According to ML-DFT (PBEsol), CaBiTe5Pd5 [Amm2] has a resistivity ρ at 300 K of 75 micro-ohm cm.
According to ML-PBEsol + spin-orbit coupling, NbCoAs [Pnma] has a resistivity ρ at 300 K of 100 micro-ohm cm.
According to ML-DFT (r2SCAN), Fe9Sn [P4/mmm] has a resistivity ρ at 300 K of 22 micro-ohm cm.
At the ML-DFT (r2SCAN) level, YTmNiPAu3 [Cm] shows a resistivity ρ at 300 K of 35 micro-ohm cm.
According to ML-DFT (r2SCAN), Sc4Ti6Sb15Pd5 [P1] has a resistivity ρ at 300 K of 97 micro-ohm cm.
According to ML-DFT (r2SCAN), Ce4C3 [R3m] has a resistivity ρ at 300 K of 188 micro-ohm cm.
At the ML-PBEsol + spin-orbit coupling level, V2N [P6_3/mmc] shows a resistivity ρ at 300 K of 27 micro-ohm cm.
According to ML-DFT (r2SCAN), SnPt2Si [R-3m] has a resistivity ρ at 300 K of 12 micro-ohm cm.
At the ML-PBEsol + spin-orbit coupling level, Sc2Pt2Sn [C2/m] shows a resistivity ρ at 300 K of 49 micro-ohm cm.
At the ML-PBEsol + spin-orbit coupling level, HfAl3GaFe2Si2 [P2/m] shows a resistivity ρ at 300 K of 59 micro-ohm cm.
According to ML-DFT (r2SCAN), Co2PdPt2 [C2/m] has a resistivity ρ at 300 K of 7 micro-ohm cm.
At the ML-DFT (PBEsol) level, Mn3Zn2Al2 [C2/m] shows a resistivity ρ at 300 K of 51 micro-ohm cm.
According to ML-DFT (PBEsol), Ca15Ga10Pt2Rh3 [P2_1/m] has a resistivity ρ at 300 K of 102 micro-ohm cm.
According to ML-DFT (r2SCAN), Ti4Mo2N7 [P-3m1] has a resistivity ρ at 300 K of 84 micro-ohm cm.
According to ML-DFT (r2SCAN), Na4Er6Hf3Mn2 [Pnma] has a resistivity ρ at 300 K of 113 micro-ohm cm.
At the ML-DFT (r2SCAN) level, Pd15Au5C14 [R32] shows a resistivity ρ at 300 K of 37 micro-ohm cm.
At the ML-DFT (r2SCAN) level, YPt2Ge2 [P-3m1] shows a resistivity ρ at 300 K of 27 micro-ohm cm.
At the ML-DFT (r2SCAN) level, Ga4Se3 [R-3m] shows a resistivity ρ at 300 K of 48 micro-ohm cm.
At the ML-DFT (r2SCAN) level, BaHgGa [P-6m2] shows a resistivity ρ at 300 K of 70 micro-ohm cm.
At the ML-DFT (r2SCAN) level, NbVGa2Ni6Os2 [P-6m2] shows a resistivity ρ at 300 K of 51 micro-ohm cm.
At the ML-DFT (r2SCAN) level, PrFeGe [Pnma] shows a resistivity ρ at 300 K of 173 micro-ohm cm.
According to ML-DFT (r2SCAN), Se6ON5 [P-62m] has a resistivity ρ at 300 K of 68 micro-ohm cm.
At the ML-DFT (r2SCAN) level, LaIn3Cu2Si3Ir4 [Pm] shows a resistivity ρ at 300 K of 31 micro-ohm cm.
According to ML-DFT (r2SCAN), Hf2CTe [R3m] has a resistivity ρ at 300 K of 24 micro-ohm cm.